Calculated results with some random noise added

According to approximate HSE06, a vacancy of O next to a vacancy of O in monoclinic HfO2 in P21/c (remark: at or just beyond a band edge in HSE06) has a -3/-4 level, VBM-referenced of 5.62 eV.

At the approximate HSE06 level, Ge in place of one C atom paired with S replacing a C atom in diamond shows an energy of the 0/-1 transition above the valence band top of 5.29 eV.